Estimates, from a fitted model

For each compound: ML-estimated bandgap [electron volts]; ML-estimated bulk modulus [GPa]; ML-estimated thermal conductivity [W/(m K)]; ML-estimated melting temperature [K]; ML-estimated volume per atom [Å³ per atom]
cesium tribromide is 2.5 7.3 0.39 516 38.1
In5Te8Rh is 0.73 29.1 0.9 1031 32.6
Ba2InO3F (#129) is 3.7 87 2.0 1733 17.28
Sn0.48Ge0.52Se is 1.0 37.2 1.0 869 24.9
Cmmm La2Li0.54Cu0.46O4 is 2.1 122 2.1 1824 13.05
Ca2.75Sr0.25Co2O6 is 1.5 150 2.4 1714 11.87
Ca2NiMoS6 is 0.76 57 1.3 1249 19.80
Eu3Si0.08Ag2Ge1.92Se8 is 2.0 40.3 0.70 1176 26.1